Estimated by a model fitted to DFT

According to surrogate HSE06 hybrid DFT, a beryllium–oxygen defect pair (Be_Ga–O_Ga) in monoclinic gallium oxide has a binding energy (positive if they attract) (Fermi level at mid-gap) of 0.92 eV.
According to estimated HSE06 hybrid DFT, an aluminum–zinc defect pair (Al_Zr–Zn_Zr) in zircon (ZrSiO4) has a binding energy (positive if they attract) (Al_Zr(-1) + Zn_Zr(-1) → Al_Zr–Zn_Zr(-2)) of 0.15 eV.
At the ML-HSE06 hybrid DFT level, a boron–potassium defect pair (B_Si–K_i) in β-silicon nitride shows a binding energy (positive if they attract) (B_Si(-1) + K_i(+1) → B_Si–K_i(0)) of 1.01 eV.
According to estimated HSE06 hybrid DFT, P on N's site next to interstitial Cl in wurtzite GaN (P63mc) has a binding energy (positive if they attract) (P_N(0) + Cl_i(0) → P_N–Cl_i(0)) of 0.26 eV.
At the ML-predicted HSE06 hybrid DFT level, Si on Zn's site next to Ti on Ga's site in InGaZnO4 (P2/m) (an ordered alloy) shows a binding energy (positive if they attract) (Si_Zn(+2) + Ti_Ga(+1) → Si_Zn–Ti_Ga(+3)) of -0.51 eV.
At the ML-HSE06 hybrid DFT level, a bromine–sulfur defect pair (Br_N–S_N) in wurtzite aluminum nitride shows a binding energy (positive if they attract) (Fermi level at the valence band's top) of -0.89 eV.
According to ML-estimated HSE06 hybrid DFT, Sc on Hf's site next to a vacancy of Zr in HfZrO4 (Pc) (an ordered alloy) has a binding energy (positive if they attract) (between neutral defects) of 0.74 eV.
According to ML-predicted HSE06 hybrid DFT, Mg on Hf's site next to Se on O's site in monoclinic HfO2 (P21/c) has a binding energy (positive if they attract) (Mg_Hf(0) + Se_O(+4) → Mg_Hf–Se_O(+4)) of 3.99 eV.
At the ML-estimated HSE06 hybrid DFT level, a vacancy–cobalt defect pair (V_B–Co_i) in h-boron nitride (P63/mmc) shows a binding energy (positive if they attract) (Fermi level at mid-gap) of 4.55 eV.
According to ML-estimated HSE06 hybrid DFT, interstitial Co next to interstitial Co in diamond cubic Si (Fd-3m) has a binding energy (positive if they attract) (Co_i(0) + Co_i(0) → Co_i–Co_i(0)) of 0.52 eV.
According to ML-estimated HSE06 hybrid DFT, a chlorine–oxygen defect pair (Cl_C–O_C) in 4H-silicon carbide has a binding energy (positive if they attract) (Cl_C(+3) + O_C(+2) → Cl_C–O_C(+5)) of -2.2 eV.
According to estimated HSE06 hybrid DFT, a calcium–iron defect pair (Ca_Zr–Fe_i) in monoclinic zirconia (P21/c) has a binding energy (positive if they attract) (Ca_Zr(-2) + Fe_i(+3) → Ca_Zr–Fe_i(+1)) of 1.83 eV.
According to estimated HSE06 hybrid DFT, a carbon–tellurium defect pair (C_Ge–Te_Ge) in diamond-cubic germanium has a binding energy (positive if they attract) (between neutral defects) of 0.42 eV.
At the surrogate HSE06 hybrid DFT level, a silver–zinc defect pair (Ag_Al–Zn_Al) in theta-alumina (C2/m) shows a binding energy (positive if they attract) (Ag_Al(0) + Zn_Al(0) → Ag_Al–Zn_Al(0)) of 0.41 eV.
According to ML-HSE06 hybrid DFT, a calcium–fluorine defect pair (Ca_In–F_i) in c-indium oxide has a binding energy (positive if they attract) (Fermi level at the host's own trapped hole's level) of 0.47 eV.
At the estimated HSE06 hybrid DFT level, a bismuth–hydrogen defect pair (Bi_C–H_i) in cubic diamond (carbon) shows a binding energy (positive if they attract) (Bi_C(-1) + H_i(-1) → Bi_C–H_i(-2)) of -0.33 eV.